Estimates, from a fitted model

Columns: ML-estimated band gap [electron volts]; ML-estimated shear modulus [GPa]; ML-estimated melting point [kelvin]
P4Rh: 0.43, 97, 1492
Ag2MgZn2.95Hg0.05Ga2S8 (P1, no. 1): 2.9, 25.6, 1395
Ag2Mo3Te3Se16: 1.0, 12.2, 782
K0.5Na0.5EuSiS4 (P21): 1.7, 15.0, 1178
CuSi(OH)6: 3.8, 26.8, 714
Sr5NbCrN7: 1.6, 43.4, 1781
Na3Ag3As2 (sodium silver arsenide): 0.9, 14.2, 901
KTa3(SeO6)2: 4.0, 36.9, 1360
BiCoO5As0.95I0.05: 2.8, 32.8, 1267
HgAg2Se4Ge: 1.0, 14.2, 986
SrNaB5O9: 4.9, 28.1, 1153
Cs1.99K0.01AgBiBr6: 2.1, 8.9, 824
RbNd0.22Pr1.78Ag3Te5: 1.2, 17.4, 1236
Sc(AgS)3: 1.5, 19.5, 1221
GeLi4Se4: 2.6, 14.8, 1031
La3Cr4InCuSe13: 0.8, 29.9, 1374